Estimated by a model fitted to DFT

crystal  space group  system  functional  remark  result
zinc-blende BAs  -  substitutional phosphorus on the boron sublattice next to a C_i interstitial  estimated HSE06  shallow levels aren't counted  CBM-referenced depth of ε(+2/+1) 1.11 eV
tetragonal SrTiO3  -  As_Ti-Nb_Ti complex  estimated HSE06  -  fixed-charge binding energy for As_Ti(-1) + Nb_Ti(+1) → As_Ti–Nb_Ti(0) 0 eV
beta-trisilicon tetranitride  P63/m, No. 176  antisite Si on the N sublattice next to interstitial vanadium  ML-predicted HSE  -  complex binding energy for neutral pair from neutral constituents (positive if bound) 3.08 eV
zinc-blende AlAs  -  single Zr atom replacing Al adjacent to the C interstitial  estimated HSE06  shallow levels aren't counted  +1/0 level below the conduction band minimum 1.1 eV
3C-SiC  F-43m  Mn_Si-Mo_Si pair  surrogate HSE06  -  fixed-charge binding energy for Mn_Si(-1) + Mo_Si(0) → Mn_Si–Mo_Si(-1) 0.45 eV
wurtzite BeO  #186  pair made of interstitial vanadium and interstitial copper  estimated HSE06 hybrid DFT  -  binding energy (positive if they attract) (Cu_i(+1) + vanadium_i(0) → Cu_i–vanadium_i(+1)) 1.38 eV
baddeleyite (ZrO2)  -  single Sr atom replacing Zr immediately neighbouring an interstitial C atom  ML-predicted HSE06  shallow levels aren't counted  E(+3/+2) − E_VBM 0.24 eV
orthorhombic Si2N2O  -  substitutional Cl on the N site and the N_O substitutional defect side by side  ML-predicted HSE06  -  energy released by the reaction Cl_N(-2) + N_O(-1) → Cl_N–N_O(-3) -0.77 eV